Compound	Space group	Theory	Electron effective mass [m_e]
rhombohedral Na2KAs3C3O3	R-3, rhombohedral	ML-r2SCAN meta-GGA	1.09
monoclinic ZnY4BaO8	C2, monoclinic	ML-r2SCAN meta-GGA	0.68
triclinic C8H6Sr6O5	P-1, triclinic	ML-r2SCAN+rVV10	2.73
monoclinic USr2Tl3S6	C2/m, monoclinic	ML-r2SCAN+rVV10	7.1
Ho2Mg3TlCuGe12Se19	Cmcm	ML-r2SCAN+rVV10	0.34
trigonal Nb6TlCsBr18	P-31c, trigonal	ML-r2SCAN+rVV10	9.4
monoclinic GaHgCl3	P2_1, monoclinic	ML-r2SCAN+rVV10	0.71
monoclinic In3K2As5O15	Pm, monoclinic	ML-r2SCAN meta-GGA	0.78
Mg10(CN2)9BrCl	P2/m	ML-r2SCAN+rVV10	1.19
monoclinic Ga2MgGeO6	P2_1/c, monoclinic	ML-r2SCAN meta-GGA	0.31
orthorhombic Y4O4S3	Amm2, orthorhombic	ML-r2SCAN meta-GGA	0.40
monoclinic Mg2Ge2AsP3	C2, monoclinic	ML-r2SCAN meta-GGA	0.40
tetragonal ThH14C11Cl3O	P-4m2, tetragonal	ML-r2SCAN+rVV10	9.7
monoclinic ScTlP2S7	C2, monoclinic	ML-r2SCAN+rVV10	1.71
monoclinic K2CsC3O6	P2, monoclinic	ML-r2SCAN meta-GGA	6.2
monoclinic SrCsPO4	P2_1/c, monoclinic	ML-r2SCAN meta-GGA	0.46